At the ML-r2SCAN+rVV10 level, hexagonal Sr₃GaN₃(101̄1) with an orthorhombic YAlO₃(110) overlayer (remark: this method failed a lab check) shows a work of separation W_sep of 1.71 J/m².